Estimates for ideal, clean interfaces

Cmce Ga(111) on P-6m2 LiPd(0001) by ML-estimated r²SCAN+rVV10 -> ideal work of separation 2.64 J/m²
hexagonal Be (0001)/tetragonal Bi<sub>2</sub>OS<sub>2</sub> (001) junction by ML-estimated r²SCAN+rVV10 (remark: this method failed a lab check: work of separation) -> ideal work of separation 0.69 J/m²
tetragonal Y<sub>2</sub>BiO<sub>2</sub> (103)/tetragonal ZrO<sub>2</sub> (001) junction by ML-estimated r²SCAN+rVV10 (remark: this method failed a lab check: work of separation) -> ideal work of separation 1.51 J/m²
cubic Si (111)/rhombohedral TlErS<sub>2</sub> (0001) junction by ML-estimated r²SCAN+rVV10 -> ideal work of separation 0.67 J/m²
tetragonal NbP (001)/chalcopyrite AgAlTe<sub>2</sub> (101) junction by ML-estimated r²SCAN+rVV10 (remark: this method failed a lab check: work of separation) -> ideal work of separation 2.42 J/m²
orthorhombic ScSi (001)/tetragonal NbAs (001) junction by ML-estimated r²SCAN+rVV10 -> ideal work of separation 3.24 J/m²
Pnma GdGaO3(100) on Ia-3 Ho2O3(110) by ML-estimated r²SCAN+rVV10 -> ideal work of separation 1.96 J/m²
hexagonal Zr<sub>3</sub>Al<sub>3</sub>C<sub>5</sub> (0001)/rock-salt ThSe (100) junction by ML-estimated r²SCAN+rVV10 -> ideal work of separation 1.72 J/m²
hexagonal Cd (0001)/orthorhombic Ta<sub>3</sub>N<sub>5</sub> (001) junction by ML-estimated r²SCAN+rVV10 (remark: this method failed a lab check: work of separation) -> ideal work of separation 0.95 J/m²
rhombohedral SrCN<sub>2</sub> (01-12)/orthorhombic RuAs<sub>2</sub> (010) junction by ML-estimated r²SCAN+rVV10 -> ideal work of separation 0.68 J/m²
orthorhombic BaTiO<sub>3</sub> (010)/cubic GaP (100) junction by ML-estimated r²SCAN+rVV10 -> ideal work of separation 0.72 J/m²
δ-Ni<sub>2</sub>Si (100)/orthorhombic Pt<sub>3</sub>Ge<sub>2</sub> (100) junction by ML-estimated r²SCAN+rVV10 -> ideal work of separation 3.54 J/m²
hexagonal HfB<sub>2</sub> (10-11)/CsCl-type SmRh (111) junction by ML-estimated r²SCAN+rVV10 -> ideal work of separation 3.55 J/m²
Tl (0001) bonded to C49-type TiSi<sub>2</sub> (001) by ML-estimated r²SCAN+rVV10 (remark: this method has passed no lab check, and failed one on pairs that react) -> ideal work of separation 1.16 J/m²
Fddd TiSi2(111) on Pnma Ir3Si4(100) by ML-estimated r²SCAN+rVV10 -> ideal work of separation 3.13 J/m²
tetragonal Ta<sub>2</sub>Si (211)/PbFCl-type BaHCl (001) junction by ML-estimated r²SCAN+rVV10 (remark: this method failed a lab check: work of separation) -> ideal work of separation 0.67 J/m²
hexagonal ZnO (10-10)/rhombohedral ZnPtF<sub>6</sub> (01-12) junction by ML-estimated r²SCAN+rVV10 -> ideal work of separation 0.73 J/m²
cubic TiN (100)/cubic ScPt<sub>3</sub> (100) junction by ML-estimated r²SCAN+rVV10 -> ideal work of separation 2.46 J/m²
Fm-3m ZrN(100) on R-3m RbLuO2(10-14) by ML-estimated r²SCAN+rVV10 (remark: this method failed a lab check: work of separation) -> ideal work of separation 1.45 J/m²
Im-3m Nb(110) on Ia-3 In2O3(110) by ML-estimated r²SCAN+rVV10 (remark: this method failed a lab check: work of separation) -> ideal work of separation 3.36 J/m²
trigonal Ta<sub>2</sub>C (0001)/cubic LuMg (110) junction by ML-estimated r²SCAN+rVV10 -> ideal work of separation 3.34 J/m²
cubic SnTe (100)/orthorhombic YF<sub>3</sub> (010) junction by ML-estimated r²SCAN+rVV10 -> ideal work of separation 0.24 J/m²
hexagonal BaAg<sub>5</sub> (0001)/cubic Ba<sub>2</sub>MgWO<sub>6</sub> (111) junction by ML-estimated r²SCAN+rVV10 (remark: this method failed a lab check: work of separation) -> ideal work of separation 1.58 J/m²
chalcopyrite MgGeP<sub>2</sub> (110)/cubic Mg<sub>2</sub>Ge (110) junction by ML-estimated r²SCAN+rVV10 -> ideal work of separation 1.27 J/m²
Ti (0001) bonded to TiSi-terminated Ti<sub>5</sub>Si<sub>3</sub> (10−11) by ML-estimated r²SCAN+rVV10 (remark: this method has passed no lab check, and failed one on pairs that react) -> ideal work of separation 4.03 J/m²
Im-3m Ta(100) on Pm-3n Nb3Ge(100) by ML-estimated r²SCAN+rVV10 -> ideal work of separation 4.52 J/m²
tetragonal FeNi (001)/hexagonal PdTe (10-11) junction by ML-estimated r²SCAN+rVV10 -> ideal work of separation 2.46 J/m²
P63/mmc Pt2Si3(0001) on R-3m TlBiTe2(0001) by ML-estimated r²SCAN+rVV10 (remark: this method failed a lab check: work of separation) -> ideal work of separation 0.65 J/m²
Fm-3m LaSb(100) on Fm-3m Cs2PbCl6(100) by ML-estimated r²SCAN+rVV10 (remark: this method failed a lab check: work of separation) -> ideal work of separation 0.23 J/m²
P42/mnm TaO2(110) on I4/m Nb21S8(100) by ML-estimated r²SCAN+rVV10 -> ideal work of separation 1.76 J/m²
I-43d Y2C3(110) on I-42m Zr3GeO8(101) by ML-estimated r²SCAN+rVV10 (remark: this method failed a lab check: work of separation) -> ideal work of separation 2.35 J/m²
orthorhombic SrSn (001)/rhombohedral NiBr<sub>2</sub> (0001) junction by ML-estimated r²SCAN+rVV10 (remark: this method failed a lab check: work of separation) -> ideal work of separation 0.41 J/m²